ML estimates for real and hypothetical materials (not calculations)

According to ML-r2SCAN, amorphous Zr-Co-Ta (23 at.% Co and 21 at.% Ta, balance Zr) (remark: a learned potential made the glass) has a density of 9.0 g/cm³. At the ML-r2SCAN+rVV10 with HSE06 band edges level, the interface between Al₃Sc(111) and YAlO₃(001) (orthorhombic perovskite type) shows an electron barrier of 3.0 eV.